Predictions of a model fitted to DFT for materials that may not exist (not simulated directly).

According to ML-r2SCAN, Fe5Cu3Ag2Ge5Ir5 (space group I-4m2) has a max. atomic moment of 3.12 Bohr magnetons.